Estimates, from a fitted model

Columns: ML-estimated formation enthalpy [eV/atom]; ML-estimated compression modulus [GPa]; ML-estimated atomic volume [Å³]; ML-estimated Debye temperature [K]; ML-estimated thermal expansion coefficient α [10⁻⁶/K]
Pt2N2O (Cmc2_1, orthorhombic) is 0.15 129 13.05 270 5.8
Pr2LaKSeO4 is -3.17 73 19.61 300 13
Fe1.5Co0.5GeO5 is -1.75 162 10.92 530 7.5
Pb2Tl is -0.03 36.1 29.5 94 27
KCeCdSI4 is -1.51 16.7 38.3 130 23
Sn3Co2 is -0.10 114 18.02 310 13
Pd4Ca5 is -0.64 53 24.1 240 20
Mo7C3 is -0.13 314 12.39 550 6.3
K2TaBr6 is -1.58 12.8 32.1 120 36
NiCoTi2 is -0.40 153 13.54 360 11
Co10.13Mo2.87 is -0.03 230 11.68 480 10
TmPt2.7Pd0.3 is -0.97 191 16.60 270 10
Cl11Nb6Ti3 is -1.35 47.4 20.8 260 16
PdK2I6 is -0.83 14.4 38.0 110 41
SiB2 is -0.11 165 10.43 1000 5.3
TbNaCu2Cl6 is -1.75 22.9 23.7 190 21
Mg21Al40 is -0.04 61 18.72 440 21
Ho2Zr2Pt3 is -1.07 128 20.8 200 10
CsPbBr1.53Cl1.47 is -1.54 18.0 36.9 130 28
Sc10Cu3W2O24 is -3.08 163 11.29 510 8
Nb0.03ZnAg0.97 is -0.07 99 15.78 230 23
RuMnS4 is -0.67 107 16.72 420 10
Si3Ag2MoS10 is -0.61 28.2 21.3 230 14
Zr2Au3 is -0.60 146 18.80 240 11
Sn3Nb is -0.18 86 22.8 230 13
MgH2CrO5 is -1.79 43.2 10.92 440 15
AsNO is -0.47 39.4 14.89 340 12
Al2GeI2 is -0.51 21.4 31.2 180 20
GaIr3 is -0.22 291 14.11 260 9
Ru2Sb3 (P-3m1) is -0.22 125 20.3 300 10
TeBr4 is -0.39 10.4 35.4 110 36
Pd2Gd (Fd-3m, cubic) is -0.85 123 18.36 230 12